{"formula": "NaSbO3/BaSn0.25Ti0.75O3 on La0.5Y0.5ScO3(001)", "xc": "an ML model of a dielectric-dependent hybrid + SOC", "remark": "this method failed a lab check", "CBO (second layer relative to the first layer) [eV]": 1.2}
{"formula": "Si3Sb4", "sg": "R-3m, No. 166", "xc": "ML-r2SCAN+rVV10", "B_0 [GPa]": 44}
{"formula": "ordered Sb0.875P0.125Pd", "sg": "Fm-3m, No. 225", "xc": "ML-r²SCAN", "B_0 [GPa]": 115}
{"formula": "amorphous Ta56Si44 oxide", "xc": "an ML model of a learned potential", "density (d) [g/cm3]": 4.8}
{"formula": "Ti2Al5Ge", "sg": "P42/nnm", "xc": "ML-r²SCAN", "G [GPa]": 97}
{"formula": "Cd (10-10)–PtTe2 monolayer interface", "xc": "ML-r2SCAN+rVV10 with HSE06 band edges", "remark": "this method failed a lab check", "electron Schottky barrier [eV]": 0.7}
{"formula": "ZrSiS–Sb2Te3 monolayer interface", "xc": "ML-r2SCAN+rVV10", "work per unit area to rigidly separate the interface [J/m²]": 0.3}
{"formula": "In4GaP", "sg": "P31m, No. 157", "xc": "ML-r²SCAN", "estimated electronic band gap [eV]": 0.0}
{"formula": "boron-tellurium-sulfur glass (34 at.% B, 57 at.% Te and 9 at.% S)", "xc": "ML-r²SCAN", "remark": "a learned potential made the glass", "ε(0)": 15}
{"formula": "AlGaSb (56.25% Al)/Hg0.4375Cd0.0625Mg0.5S0.4375Te0.5625 grown on GaSb(001)", "xc": "ML-HSE06 + SOC", "remark": "this method failed a lab check", "VBO (first layer relative to the second layer) [eV]": 0.8}
{"formula": "Zr3FeC", "sg": "P4/mmm, No. 123", "case": "(110) slab", "xc": "ML-PBEsol", "work function φ [eV]": 3.8}
{"formula": "amorphous Si13Ga7S48O32", "xc": "ML-r2SCAN+D3", "remark": "a learned potential made the glass", "estimated bandgap without tail states [eV]": 2.9}
{"formula": "(Bi0.78La0.22)2O3 glass", "xc": "ML-r2SCAN+rVV10", "remark": "a learned potential made the glass", "ΔE_form [eV per atom]": -1.8}
{"formula": "silver-germanium-sulfur glass (32 at.% Ag, 25 at.% Ge and 43 at.% S)", "xc": "ML-r²SCAN", "remark": "a learned potential made the glass", "ε(0)": 17}
{"formula": "NaCl-type BaPo", "xc": "ML-HSE06 with spin-orbit coupling where it matters, averaged at 300 K, over all directions", "⟨m_h*⟩ (HSE06) [m_e]": 0.5}
{"formula": "YRh5 on 3C-SiC(001)", "xc": "ML-r²SCAN", "interface energy per unit area [J/m²]": 0.4}